Properties predicted by machine learning for possibly hypothetical materials

ML-r2SCAN+rVV10 with HSE06 band edges gives antisite Te on the In sublattice in In₂GeTe (I4̄2d) (remark: further charges may be stable) a charge-state transition level (0/-) referenced to the VBM of 0.4 eV.
ML-r2SCAN+rVV10 with HSE06 band edges predicts that a N-on-Se substitution in Sb₂TeSe₂ (R3m) (remark: further charges may be stable) has a charge-state transition level (0/-) referenced to the VBM of 0.0 eV.
ML-r2SCAN with HSE06 band edges gives N on Te's site in TeO2 (Fdd2) (remark: further charges may be stable) a charge-state transition level (0/-) referenced to the VBM of 1.4 eV.
ML-r2SCAN with HSE06 band edges predicts that Mg on Y's site in YF3 (P63/m) (remark: further charges may be stable) has a charge-state transition level (0/-) referenced to the VBM of 3.0 eV.
ML-DFT-HSE06 gives an Al-on-Sn substitution in Sn₇TiO₁₆ (Immm) (remark: further charges may be stable) a charge-state transition level (0/-) referenced to the VBM of 0.6 eV.
ML-DD-RSH-CAM predicts that a Cl-on-Se substitution in scandium(III) selenide (C2/m) (remark: further charges may be stable) has a charge-state transition level (0/-) referenced to the VBM of 2.0 eV.
ML-DD-RSH-CAM gives interstitial Al in Ba3Al2F12 (Pnnm) (remark: further charges may be stable) a charge-state transition level (0/-) referenced to the VBM of 9.3 eV.
ML-DD-RSH-CAM predicts that a Mg-on-Ga substitution in AGGS (I4̄) (remark: further charges may be stable) has a charge-state transition level (0/-) referenced to the VBM of 0.7 eV.
ML-DFT-HSE06 gives a B-on-Si substitution in andalusite (Al₂SiO₅) (remark: further charges may be stable) a charge-state transition level (0/-) referenced to the VBM of 1.5 eV.
ML-DD-RSH-CAM predicts that a S monovacancy in InZn₂CuS₄ (I4̄2m) (remark: further charges may be stable) has a charge-state transition level (0/-) referenced to the VBM of 2.8 eV.
ML-DFT-HSE06 predicts that a F-on-Te substitution in magnesium ditelluride (Pa3̄) (remark: further charges may be stable) has a charge-state transition level (0/-) referenced to the VBM of 0.4 eV.
ML-DFT-HSE06 predicts that interstitial Sb in NdSbTe3 (P21/m) (remark: further charges may be stable; 4f levels left out) has a charge-state transition level (0/-) referenced to the VBM of 0.7 eV.
ML-DD-RSH-CAM gives a vanadium-on-Y substitution in yttrium orthophosphate (I4₁/amd) (remark: further charges may be stable) a charge-state transition level (0/-) referenced to the VBM of 5.0 eV.
ML-r2SCAN with HSE06 band edges predicts that antisite As on the Rh sublattice in RhAsSe (Pna2₁) (remark: further charges may be stable) has a charge-state transition level (0/-) referenced to the VBM of 1.2 eV.
ML-r2SCAN with HSE06 band edges predicts that an As monovacancy in SnMg₂SiAs₄ (I4̄) (remark: further charges may be stable) has a charge-state transition level (0/-) referenced to the VBM of 1.1 eV.